Estimated by a model fitted to DFT

With surrogate HSE06, we obtain for Be on Hf's site next to N on O's site in monoclinic HfO2 in P21/c a charge-conserving binding energy for Be_Hf(-2) + N_O(+2) → Be_Hf–N_O(0) of 2.54 eV.